Approximate values from a learned model for materials that may not exist:

Compound	Symmetry	Theory	Remark	Result
Fddd Sc₂S₃(001) on top of Fm3̄m BaSe(100)	-	ML-r2SCAN+rVV10 with HSE06 band edges	-	conduction offset (film less substrate) -0.86 eV
Ca₃Cu₄Ni₃Pd₈W₂	I4mm	ML-DFT-r2SCAN	-	width of hyperbolic range 0.000 eV
Y₅Se₅S₃	P2₁	ML-r2SCAN+rVV10	-	Young's modulus 79 GPa
ThZrB6C2	P42/mmc	ML-DFT-r2SCAN	-	states at Fermi level 0.203 per eV per atom
FeSi₆Ir₂Au₃	P4/nmm	ML-DFT-r2SCAN	-	cohesive energy 4.98 eV/atom
Cs2RbYBr6	P-4	ML-r2SCAN+rVV10	-	magnetic moment 0.000 μB/atom
Mn₂Rh₂Ir₂GaCu	P4̄m2	ML-DFT-r2SCAN	probably metallic, and in good metals electrons carry most of the heat	minimum lattice thermal conductivity 1.03 W/(m K)
AcAlWO₆	P3̄1c	ML-r2SCAN shifted to the HSE06 gap	-	refractive index at long wavelengths 2.00